Estimates, from a fitted model

For each compound: ML-estimated fundamental gap [eV]; ML-estimated thermal conductivity [W/(m K)]; ML-estimated formation enthalpy [eV/atom]; ML-estimated Debye characteristic temperature [K]
GaZnSbS | 1.34, 6.0, -0.53, 287
Ca₂.₉₅Sr₀.₀₅Mn₂O₇ (space group Cmc2₁, No. 36) | 1.33, 2.79, -2.69, 582
La₄(GeS₄)₃ | 2.75, 1.18, -1.57, 272
SrTi₀.₉Hf₀.₁O₃ | 3.25, 6.6, -3.48, 503
ZnSb₀.₉Mg₀.₁ | 0.64, 2.02, -0.15, 235
RbV2I3O13 | 2.25, 1.10, -1.23, 260
CsNbSeO₆ | 3.55, 1.40, -1.92, 293
Ba₃Fe₂Sn₂Hg₂S₁₁ | 1.58, 0.67, -1.09, 216
Cs₂TeI₅.₇Br₀.₃ | 1.51, 0.412, -0.90, 106
LaGa0.92Fe0.08OSe2 (space group Pca21) | 1.56, 1.41, -2.06, 245
In₀.₉Sn₀.₁S | 1.56, 1.02, -0.65, 216
Cs2SiAg2S4 (space group P42/mcm) | 3.23, 0.479, -0.97, 170
Sr₂Bi₀.₁Sb₁.₉Se₃O₂ | 1.56, 0.94, -1.64, 207
Rb₂ReH₉ | 5.51, 1.65, -0.24, 204
Ta₀.₈CuP₀.₂N₂ | 1.69, 4.43, -0.57, 399
CsBiTe2 | 0.54, 0.57, -0.63, 145
K₂PdBr₆ | 1.60, 0.78, -1.12, 142
MgCu₂SnSe₄ (space group P3₁, No. 144) | 1.23, 2.25, -0.62, 236
TbH₃ | 2.51, 6.2, -0.63, 430
NaGd₀.₈Yb₀.₁₈Tb₀.₀₀₂Er₀.₀₁₈F₄ | 7.04, 3.14, -3.96, 351
B₀.₈I₀.₂N | 3.81, 13.4, -0.76, 393
Na₂Hg₃(GeSe₄)₂ | 2.02, 0.51, -0.51, 151
Mg0.9Mn0.1Cr2S4 | 1.70, 4.21, -1.11, 371
Pb0.98Pd0.02I2 | 2.30, 0.66, -0.59, 100